A fitted model's guesses (not first-principles results)

ML-HSE06+SOC predicts that Al0.9375Ga0.0625As0.625Sb0.375/AlAs1−xSbx (x = 0.625) on InP(001) (remark: this method failed a lab check) has an electron barrier from the first layer into the second of 0.07 eV.

ML-r²SCAN predicts that Ca2Te2PdRuO12 (P312) (remark: without LO-TO splitting) has a highest zone-center phonon frequency of 693 cm⁻¹.

ML-r²SCAN gives the (101) surface plane of Zr4Cu3Ga (Pmm2) a work function of 3.79 eV.

ML-r2SCAN and r2SCAN+rVV10 gives Rb4ZnBi2 (R-3m) an electronic permittivity of 5.39.